Rough figures, taken from calculations and perturbed at random

Within approximate HSE06, Sn substituting for In beside C on the O site in cubic In2O3 (remark: C_O–Sn_In(+7) has rearranged away from the named sites; C_O–Sn_In(+7) may not be converged; C_O(+6) may not be converged) is found to have a reaction energy gain for C_O(+6) + Sn_In(+1) → C_O–Sn_In(+7) of -2.62 eV.
Within approximate HSE06, one Mg atom in place of a host Si atom with substitutional B on the C site as its nearest neighbour in 4H-SiC (remark: B_C–Mg_Si(+3) can rearrange into a lower defect; B_C–Mg_Si can rearrange into a lower defect) is found to have a binding energy of the complex formed via B_C(+1) + Mg_Si(+1) + h⁺ → B_C–Mg_Si(+3) of 3.13 eV.
Within approximate HSE06, N on O's site next to Ta on Hf's site in ferroelectric orthorhombic HfO2 (remark: some electrons of N_O–Ta_Hf(-8) may be the host's own; N_O–Ta_Hf(-8) may not be converged; some electrons of Ta_Hf(-5) may be the host's own; Ta_Hf(-5) may not be converged) is found to have a fixed-charge binding energy (q = -8) of -0.33 eV.
Ga on Al's site next to Y on Al's site in wurtzite AlN was studied in approximate HSE06, where its binding energy (positive if they attract) (Fermi level at the conduction band's bottom) equals -0.17 eV.
A single Sc atom replacing Ga and the Li_Ga substitutional defect on neighbouring sites in wurtzite GaN (P63mc) was studied in approximate HSE06, where its binding energy at E_F = the valence band's top equals 0.18 eV.
Within approximate HSE06, Ga on As's site next to a vacancy of As in zinc-blende GaAs (remark: Ga_As–v_As can rearrange into a lower defect; v_As can rearrange into a lower defect) is found to have a complex binding energy for total charge 0 of 0.92 eV.
Within approximate HSE06, the 1NN complex of a vacancy left by a missing O atom with the Cl_O substitutional defect in monoclinic ZrO2 is found to have a binding energy with pair and constituents neutral of 0.52 eV.
A Ge atom occupying an Al site next to a vacancy on the Al site in α-Al2O3 was studied in approximate HSE06 (remark: Ge_Al–v_Al can rearrange into a lower defect; v_Al can rearrange into a lower defect), where its E_B (neutral) equals 5.66 eV.
A nearest-neighbor pair of gallium at a zinc site and an aluminum atom occupying a zinc site in InGaZnO4 (P2/m) (an ordered alloy) was studied in approximate HSE06, where its charge-neutral pair binding energy equals -0.8 eV.
Y at a site normally held by Hf adjacent to substitutional Si on the Hf site in HfSiO4 (I41/amd) was studied in approximate HSE06, where its E_B (neutral) equals 1.09 eV.
Within approximate HSE06, Mg on the Ti sublattice directly beside H at an interstitial site in rutile TiO2 (remark: sensitive to the host's soft mode; the host may rearrange around Mg_Ti–H_i(+1)) is found to have a binding energy for Mg_Ti(0) + H_i(+1) → Mg_Ti–H_i(+1) of 0.03 eV.
A complex of cadmium substituting for indium and magnesium at an indium site in zinc-blende InP was studied in approximate HSE06, where its Fermi-level-dependent binding energy at the conduction band's bottom equals -0.37 eV.